Estimated by a model fitted to DFT

Formula & Method & Remark & Work of separation (WoS) [J/m2] \\
\hline
Fm-3m Rh(110) on P63mc ZnO(11-20) & surrogate r2SCAN+rVV10 & this method failed a lab check: work of separation & 1.9 \\